Surrogate-model predictions

Compound  Symmetry  Case  Theory  Remark  Result
hafnon, HfSiO4  -  nearest-neighbour pair of Sn substituting for Si and F substituting for O  estimated HSE06  -  stabilization energy of the pair in F_O(+1) + Sn_Si(0) → F_O–Sn_Si(+1) 0.37 eV
cubic CaF2  -  nearest-neighbour configuration of the Ge-on-Ca substitution and Re on the Ca sublattice  ML-estimated HSE06  shallow levels aren't counted  CBM-referenced depth of ε(+3/+1) 5.17 eV
zinc-blende GaAs  -  Si on As's site next to Sr on Ga's site  ML-HSE06  shallow levels aren't counted  ε(-1/-2) above the valence band maximum 0.84 eV
cubic BAs  F-43m  Li_i-Li_i complex  ML-estimated HSE06  shallow levels aren't counted  ε(+2/0) above the valence band maximum 1.6 eV
rutile GeO2  P42/mnm  Mn on Ge's site next to Zr on Ge's site  ML-estimated HSE06  -  complex binding energy with E_F at mid-gap 0.2 eV
InGaZnO4  P2/m  Li substituting for Ga paired with one Y atom in place of a host Zn atom at nearest-neighbour distance, an ordered alloy  estimated HSE06  -  binding energy of the complex formed via Li_Ga(0) + Y_Zn(+1) → Li_Ga–Y_Zn(+1) 0.35 eV
m-HfO2  -  Ca at a Hf site next to Cd on the Hf site  ML-estimated HSE06  -  binding energy with pair and constituents neutral 0.89 eV
Cu2O  -  interstitial B atoms in charge state -1, cuprite  surrogate HSE06  -  migration barrier 1.22 eV
rhombohedral LiTaO3  -  Pt interstitial, q = +2  ML-predicted r2SCAN  -  kinetic barrier to long-range diffusion 2.11 eV
orthorhombic Si2N2O  -  complex of La on the Si site and Nb replacing a Si atom  ML-HSE06  -  defect-pair binding energy for La_Si(+1) + Nb_Si(+1) → La_Si–Nb_Si(+2) 0.19 eV
α-quartz SiO2  -  nearest-neighbour configuration of the Cu_i defect and a single O vacancy  ML-predicted HSE06  shallow levels aren't counted  thermodynamic charge transition level (+3/+1) from the valence band 1.3 eV
monoclinic ZrO2  P21/c  Sn_Zr substitution next to a nickel atom at an interstitial site  ML-estimated HSE06  shallow levels aren't counted  charge transition level (0/-2) below the conduction band minimum 1.08 eV